# ML estimates for materials that may not exist

According to ML-r²SCAN shifted to the HSE06 gap, Ni₃O₈P₂ in Cmce has an energy at which direct absorption first reaches 1 per micrometre of 5.23 eV.
According to ML-r²SCAN+rVV10, a neutral Se vacancy in BiGdSe3 in Pnma has a vacancy-induced change in total magnetic moment of 0.001 μ_B.
At the ML-r²SCAN+rVV10 level, Al₄CuGa₄In₇Ra₁₆ in I4̄2m shows a largest local moment of 0.119 μ_B.
At the ML-r2SCAN level, Ba₂Li₂Rh in C2/m shows an imaginary dielectric function ε_2 (interband only) at 5 eV of 2.17.